Machine-learning estimates, not calculations

## P6/mmm NbB2(11-20) on P6/mmm ZrB2(0001)
estimated r2SCAN+rVV10 results
work of separation (WoS): 5.83 J m-2